# Estimates from a network trained on simulations for materials that may not exist (not first-principles results)

| formula | theory | remark | DC dielectric constant |
|---|---|---|---|
| amorphous Ti0.42Zr0.35Hf0.23O2 | ML-r2SCAN | a learned potential made the glass | 25 |
| amorphous Ge53Si20S27 | ML-r2SCAN | a learned potential made the glass | 17 |
| amorphous B2O3/Al2O3-doped SiO2 (9.8 mol% B2O3 and 5.8 mol% Al2O3) | ML-r2SCAN | a learned potential made the glass | 3.9 |
| amorphous N38Si62 at 2.895 g/cm³ | ML-r2SCAN | a learned potential made the glass | 14 |
| amorphous Nb46Sr43Hf11 oxide | ML-r2SCAN | a learned potential made the glass | 16 |
| amorphous Cr70Si21Sr9 oxide | ML-r2SCAN | a learned potential made the glass | 9 |
| amorphous Ta2O5-ZnO (40.8 mol% Ta2O5, balance ZnO) | ML-r2SCAN | a learned potential made the glass | 17 |
| amorphous Ge50S24Te26 | ML-r2SCAN | a learned potential made the glass | 25 |
| amorphous Al48Si43Fe9 oxide | ML-r2SCAN | a learned potential made the glass | 6.3 |
| amorphous Te72Sc20Ta8 oxide | ML-r2SCAN | a learned potential made the glass | 19 |
| amorphous Si37Se46Te17 | ML-r2SCAN | a learned potential made the glass | 7.0 |
| amorphous Si79H11B10 at 2.310 g/cm³ | ML-r2SCAN | a learned potential made the glass | 17 |
| amorphous Ta87Na7Co6 oxide | ML-r2SCAN | a learned potential made the glass | 19 |
| amorphous Ge34Se45Si21 | ML-r2SCAN | a learned potential made the glass | 13 |
| amorphous Sn0.57Si0.43OxNy (N/(N+O) = 0.53) | ML-r2SCAN | a learned potential made the glass | 16 |
| amorphous Ge21S11Se35Te33 | ML-r2SCAN | a learned potential made the glass | 13 |
| amorphous Sb23Se69Te8 | ML-r2SCAN | a learned potential made the glass | 22 |
| amorphous In41Si31Sn24Ga4 oxide | ML-r2SCAN | a learned potential made the glass | 11 |
| amorphous Ge22Si38Te40 | ML-r2SCAN | a learned potential made the glass | 16 |
| amorphous Lu0.57La0.23Hf0.2OxNy (N/(N+O) = 0.47) | ML-r2SCAN | a learned potential made the glass | 21 |
| amorphous SiO2-ZrO2-Al2O3 (20.8 mol% ZrO2 and 4.2 mol% Al2O3, balance SiO2) | ML-r2SCAN | a learned potential made the glass | 5.8 |
| amorphous B2O3-Ta2O5 (26 mol% Ta2O5, balance B2O3) | ML-r2SCAN | a learned potential made the glass | 7.1 |
| amorphous In2O3-SnO2-MgO-WO3 (25.8 mol% MgO, 24.5 mol% WO3 and 22.7 mol% In2O3, balance SnO2) | ML-r2SCAN | a learned potential made the glass | 15 |
| amorphous Zn0.47In0.32Ga0.21O1.265 | ML-r2SCAN | a learned potential made the glass | 14 |
| amorphous Zn0.86Mg0.07Ga0.07O1.035 | ML-r2SCAN | a learned potential made the glass | 12 |
| amorphous Si0.46Al0.44Ca0.1OxNy (N/(N+O) = 0.14) | ML-r2SCAN | a learned potential made the glass | 7.2 |
| amorphous S51Se30Si19 | ML-r2SCAN | a learned potential made the glass | 5.3 |
| amorphous N26Ti74 (2.467 g/cc) | ML-r2SCAN | a learned potential made the glass | 17 |
| amorphous Si0.69Al0.31OxNy (N/(N+O) = 0.11) | ML-r2SCAN | a learned potential made the glass | 5.3 |
| amorphous Mg64Y18P10Al8 oxide | ML-r2SCAN | a learned potential made the glass | 11 |
| amorphous Zr54Ge23Sn12W11 oxide | ML-r2SCAN | a learned potential made the glass | 16 |
| amorphous Sn54Te46 | ML-r2SCAN | a learned potential made the glass | 39 |